Surrogate-model predictions

Compound & Theory & Work of separation W_sep [J/m2] \\
\hline
Pnma ZrPtGe(001) on R-3m LiPb(11-20) & estimated r²SCAN+rVV10 & 1.85 \\